Estimates, from a fitted model

For each compound: ML-estimated Debye temperature [K]; ML-estimated T_m [K]; ML-estimated formation enthalpy [eV/atom]; ML-estimated Young's modulus [GPa]; ML-estimated thermal conductivity λ [W/(cm K)]
Nb2Si, 484 2700 -0.61 295 0.28
LaMgPO, 405 2000 -2.34 123 0.040
PtTe0.25Sb0.75, 176 1200 -0.46 82 0.15
Cu14LuEu2Yb, 251 1100 -0.17 94 0.33
Ru3Sn2Hf2, 313 2000 -0.64 218 0.035
HoCuAs1.5P0.5, 260 1400 -0.89 110 0.18
AgPdS (#198), 196 1000 -0.20 58 0.0067
AlHfRh, 253 1900 -0.91 118 0.12
NiBa2Li2Se2O2, 256 1400 -1.96 80 0.017
Tm4NiIn, 210 1300 -0.46 82 0.068
Cr2CaSe4, 258 1500 -1.10 73 0.023
PrSb12Co4, 297 1200 -0.27 141 0.034
IrSm3, 160 1300 -0.53 50 0.017
Al3Sc0.4Ce0.6 (Pm-3m), 415 1700 -0.46 132 0.30
LaCr4Ge8, 362 1300 -0.25 161 0.034
Co0.7SiFe0.3, 622 1600 -0.46 300 0.062
Au2Y, 234 1800 -0.81 123 0.55
LaAs2Pt2, 236 1800 -0.98 123 0.13
Fe5Sn2.5P0.5, 300 1200 -0.06 126 0.056
IrCa2CO6, 394 1500 -2.17 108 0.031
Sn4RhLaSi2, 261 1200 -0.51 98 0.13
OsPr3O7, 391 2100 -2.95 175 0.021
MoNiTiZrHf, 284 1600 -0.30 154 0.13
Na2Zn0.9Sr0.1S2O8, 405 970 -1.93 59 0.015